# Estimates from a network trained on simulations

| Crystal | Symmetry | Method | Permittivity at 633 nm (ε2) |
|---|---|---|---|
| Ni9AuZn2 | P4/mmm | ML-r2SCAN | 18.8 |
| Zr2TiVN | P4/mmm | ML-r2SCAN | 22.2 |
| Sn2Zr3Si3 | Amm2 | ML-r2SCAN | 24.0 |
| TaIr5Zn4 | P4/mmm | ML-r2SCAN | 16.7 |
| HfMg3Al3Ir2 | P-3m1 | ML-r2SCAN | 16.9 |
| YCr2Si2 | I4/mmm | ML-r2SCAN | 22.3 |
| Ag2Pd4Ge3Si | P-4m2 | ML-r2SCAN | 18.1 |
| YHfAl2Ga2Cu4 | P1 | ML-r2SCAN | 23.2 |
| La2CoS | Cmcm | ML-r2SCAN | 12.9 |
| Sr2Pd5Pt5 | Pmmm | ML-r2SCAN | 21.3 |
| NiSn5P4 | I4/mmm | ML-r2SCAN | 32.7 |
| Ca5Fe4 | I4/mmm | ML-r2SCAN | 13.6 |